Crystal; Symmetry; Theory; Resistivity times mean free path along worst axis [×10⁻¹⁶ Ω m²]
Ba3Pd2Zn2P4; #25; ML-r2SCAN; 368